# Neural-network predictions for possibly hypothetical materials

HgAt<sub>3</sub>Pt<sub>7</sub>Au<sub>7</sub>S<sub>14</sub> (Ibam, No. 72), S-site F / ML-HSE06 (remark: further charges may be stable) / transition level above valence band (+1/0) 0.9 eV
Sc<sub>2</sub>O<sub>3</sub> (scandium oxide) (C2/m, No. 12), Sc-site Zr / ML-HSE06 (remark: further charges may be stable) / transition level above valence band (+1/0) 4.8 eV